# Properties predicted by machine learning for known or invented materials (not first-principles results)

Sr2CaAu4Zn3 (space group P-4m2) | ML-r2SCAN | predicted fundamental gap including spin–orbit effects 0.00 eV
orthorhombic Cu1 Ni4 S12 V1 (space group Fdd2, No. 43) | ML-r2SCAN+rVV10 | phonon cutoff frequency 490 cm^-1
monoclinic Cr1 In2 Mo3 O12 (space group Cm, No. 8) | ML-r2SCAN+U | vibrational free energy at 298 K 46 meV per atom
rhombohedral Ce2 Mg1 Ru3 (space group R-3m, No. 166) | ML-r2SCAN | E-modulus 68 GPa
rhombohedral Ba2 Ga1 Rh3 (space group R-3m, No. 166) | ML-r2SCAN | electrical resistivity times electron mean free path (ρ·λ) for transport along the best axis 17.0 ×10⁻¹⁶ Ω m²
Hf3Cu6Rh4Au2O12 (space group C2/m) | ML-r2SCAN | atomisation energy per atom including spin-orbit effects 5.28 eV atom⁻¹
tetragonal N4 Ti5 (space group I4/m, No. 87) | ML-r2SCAN | lowest unscreened intraband plasma energy over electric-field directions 3.26 eV
CaF2 (space group Pa-3) | ML-r2SCAN | vibrational free energy at 100 K 45.8 meV per atom
orthorhombic Ce2 Ge6 V1 (space group Cmce, No. 64) | ML-r2SCAN | min(E_non-FM) − EFM -11 meV per magnetic atom
monoclinic Bi16 C1 Mg8 O48 Pt7 (space group Cc, No. 9) | ML-r2SCAN | predicted slope of the minimum direct gap vs. ln(V/V0) -0.08 eV
hexagonal Au1 B6 Ta2 (space group P6/mmm, No. 191) | ML-r2SCAN | Im ε_inter at ħω = 3 eV 13.7
monoclinic Au1 Ga1 Sr2 (space group P21/m, No. 11) | ML-r2SCAN | hyperbolic window width 0.000 eV
(Si8H6O4)(Si4H4N2) (space group P-1) | ML-HSE06 | predicted fundamental gap including spin–orbit effects 2.90 eV
rhombohedral C6 Ir12 Tb1 (space group R-3m, No. 166) | ML-r2SCAN | Debye characteristic temperature 376 K
trigonal Cu3 Ru2 Ti4 (space group P-3m1, No. 164) | ML-r2SCAN | E_coh 5.12 eV atom⁻¹
Sr3PI2Br (space group Pm) | ML-r2SCAN+rVV10 shifted to the HSE06 gap | coefficient of direct absorption for 589 nm light 0.0 per μm